Surrogate-model predictions

crystal	theory	remark	work of separation [J/m²]
I4/mmm NbGa3(112) on Pnma GeS(001)	ML-estimated r2SCAN+rVV10	this method failed a lab check: work of separation	0.91
cubic Ge(100) grown on cubic SrF₂(110)	ML-estimated r2SCAN+rVV10	-	0.47
cubic CdSe(110) grown on orthorhombic Rh₂S₃(001)	ML-estimated r2SCAN+rVV10	-	0.83
tetragonal Pd₄S(001) grown on tetragonal SrMoO₄(112)	ML-estimated r2SCAN+rVV10	this method failed a lab check: work of separation	1.04
monoclinic CoGe(001) grown on cubic HfRu(100)	ML-estimated r2SCAN+rVV10	-	4.76
Pa-3 RuS2(100) on Pm-3m KZnF3(100)	ML-estimated r2SCAN+rVV10	-	0.83
orthorhombic Ni₃B(010) grown on ε-GaSe(0001)	ML-estimated r2SCAN+rVV10	this method failed a lab check: work of separation	1.3
CuAu-type NbIr(110) grown on orthorhombic perovskite BaTiO₃(010)	ML-estimated r2SCAN+rVV10	this method failed a lab check: work of separation	1.87
TiAl(101) on CaMoO4(001) (scheelite structure)	ML-estimated r2SCAN+rVV10	this method failed a lab check: a work of adhesion's change between two substrates	2.02
tetragonal Ni₃P(100) grown on tetragonal LaCuOS(001)	ML-estimated r2SCAN+rVV10	this method failed a lab check: work of separation	2.2
body-centered cubic Mo(100) grown on orthorhombic BaPdS₂(110)	ML-estimated r2SCAN+rVV10	this method failed a lab check: work of separation	2.63
rhombohedral BiAlO₃(112̄0) grown on cubic TlBr(110)	ML-estimated r2SCAN+rVV10	-	0.7
hexagonal BaAg₅(0001) grown on cubic RbBr(100)	ML-estimated r2SCAN+rVV10	this method failed a lab check: work of separation	0.41
CrB-type NiB(110) grown on monoclinic Al₂O₃(100)	ML-estimated r2SCAN+rVV10	this method failed a lab check: work of separation	0.88
Pm-3m NdZn(111) on Pm-3m Sc3InN(100)	ML-estimated r2SCAN+rVV10	-	2.31
monoclinic BiSe₂(101̄) grown on tetragonal Bi₂O₂Te(101)	ML-estimated r2SCAN+rVV10	-	0.69